* LaCl3 in P6_3/m, for T = 300 K: ML-r2SCAN+rVV10 lattice thermal conductivity κ_pure of isotopically pure material 2.79 W/m-K
* HgYO4 in P2_1/m, temperature: 300: ML-r²SCAN Tr(κ_L)/3 of the isotopically pure material at 300 K (BTE, r2SCAN functional) 4.3 W/m-K
* Li3Rb2KO3 in P2_12_12, for T = 300 K: ML-r²SCAN lattice thermal conductivity κ_pure of isotopically pure material 1.35 W/m-K
* CsKCa2Bi2 in P4mm, at 300 K: ML-r2SCAN+rVV10 lattice thermal conductivity κ_pure of isotopically pure material 1.22 W/m-K